# Estimates from a network trained on simulations

Formula  Method  Free energy of solute segregation to grain boundaries [eV]
Se in the Co matrix (T = 900 K)  ML-r²SCAN  -0.76
Br in Ag at 600 K  ML-r²SCAN  -0.53
Cd in the Ta matrix (T = 450 K)  ML-r²SCAN  -0.43
Br in the Ir matrix (T = 750 K)  ML-r²SCAN  -1.75
Ge solute in hcp Co at 600 K  ML-r²SCAN  -0.29
Hf in the Ru matrix (T = 400 K)  ML-r²SCAN  -0.50
Sr in the Ti matrix (T = 450 K)  ML-r²SCAN  -0.51
Bi in the Ru matrix (T = 600 K)  ML-r²SCAN  -1.05
Hg in Cu at 400 K  ML-r²SCAN  -0.55
O in the Cu matrix (T = 750 K)  ML-r²SCAN  -0.81
Li in the Ag matrix (T = 850 K)  ML-r²SCAN  -0.08
La in the W matrix (T = 900 K)  ML-r²SCAN  -2.68
K in Co at 750 K  ML-r²SCAN  -1.86
Se in the Ti matrix (T = 700 K)  ML-r²SCAN  -0.58
Cd in the Pt matrix (T = 700 K)  ML-r²SCAN  -0.20
O in the Al matrix (T = 800 K)  ML-r²SCAN  -0.30
Pb in the Rh matrix (T = 500 K)  ML-r²SCAN  -0.89
Rh in the Cu matrix (T = 800 K)  ML-r²SCAN  -0.13
Br in the Al matrix (T = 650 K)  ML-r²SCAN  -1.62
Mg in the Cu matrix (T = 850 K)  ML-r²SCAN  -0.44
Na in the Ag matrix (T = 700 K)  ML-r²SCAN  -0.24
Mn in the Al matrix (T = 400 K)  ML-r²SCAN  -0.10
Ca in the Rh matrix (T = 600 K)  ML-r²SCAN  -1.22
Cd in the Ir matrix (T = 750 K)  ML-r²SCAN  -0.80